These calculated values have been blurred a little, so none is exact

When the Mg-Sc pair (Mg_Ga–Sc_Ga) in GaN (gallium mononitride) is calculated with approximate DFT-HSE06, the pair binding energy (Mg_Ga[-] + Sc_Ga[0] → (Mg_Ga–Sc_Ga)[-], > 0 is attractive) is -0.1 eV.